Machine-learning estimates, not calculations

formula & theory & remark & ideal work of separation [J/m²] \\
\hline
monoclinic Pb$_{2}$O$_{3}$(100)/orthorhombic YCrO$_{3}$(001) interface & estimated r2SCAN+rVV10 & - & 1.29 \\
I4/m Nb4N5(001) on Pm-3m MgAg(100) & estimated r2SCAN+rVV10 & - & 1.8 \\
trigonal TiS$_{2}$(0001)/cubic GaSb(110) interface & estimated r2SCAN+rVV10 & - & 0.37 \\
monoclinic TaSb$_{2}$(20$\bar{1}$)/cubic CsH(110) interface & estimated r2SCAN+rVV10 & this method failed a lab check: work of separation & 0.59 \\
P63/m AcCl3(10-10) on I4/mmm Sm2O2Te(103) & estimated r2SCAN+rVV10 & - & 0.54 \\
tetragonal W$_{2}$B(101)/hexagonal TaS$_{2}$(0001) interface & estimated r2SCAN+rVV10 & - & 2.38 \\
hexagonal YGa$_{2}$(10$\bar{1}$1)/orthorhombic PrScO$_{3}$(001) interface & estimated r2SCAN+rVV10 & this method failed a lab check: work of separation & 1.49 \\
Cu(110) on top of Rb₂PtCl₆(110) & estimated r2SCAN+rVV10 & this method failed a lab check: work of separation & 0.66 \\